Estimated by a model fitted to DFT

{"formula": "Fm-3m Rh(111) on Pnma TiB(101)", "xc": "ML-predicted r2SCAN+rVV10", "interfacial work of separation [J/m²]": 5.6}